{"formula": "NdAlO3 (neodymium aluminate)", "sg": "#185", "xc": "ML-r2SCAN", "conduction-band polaron binding energy [meV]": 162}
{"formula": "Sr2ScCoSe5", "sg": "#36", "xc": "ML-r2SCAN+rVV10", "estimated bandgap volume deformation potential αV [eV]": 1.5}
{"formula": "AgPdS4", "sg": "P2/c", "xc": "ML-r2SCAN", "cohesive energy per atom [eV atom⁻¹]": 3.3}
{"formula": "NaCu3VO6", "sg": "#167", "xc": "ML-r2SCAN", "ε_ionic": 10}